Surrogate-model predictions

Compound  Space group  Case  Functional  Neutral binding energy [eV]
zinc-blende SiGe  F-43m  1NN complex of Sb occupying one Si site with the Bi_Si substitutional defect, an ordered alloy  surrogate HSE06  0.34